Machine-learning estimates, not calculations

Calculations on a defect pair of Hf-site Fe and Hf-site Ca in monoclinic hafnium dioxide (P2_1/c, #14) with estimated hybrid DFT (HSE06) yield a binding energy (positive if they attract) (Fermi level at the host's own trapped hole's level) of 0.49 eV.